* Sr3Sc3Fe3Cu2P7 (space group Cm): ML-r2SCAN G 48.3 GPa
* tetragonal SnO(001)/cubic CoAl2O4(100) interface: ML-r²SCAN+rVV10 with HSE06 band edges band offset VBM(SnO) − VBM(CoAl2O4) 2.47 eV
* BeSnAs2 (space group I-42d), Sn-site Al (Al_Sn): ML-r²SCAN with HSE06 band edges (remark: further charges may be stable) acceptor ionization energy (0/−1) 0.02 eV
* Sr4As2Te (space group Pnma), neutral Te vacancy, Te-rich: ML-r²SCAN+rVV10 formation energy 4.58 eV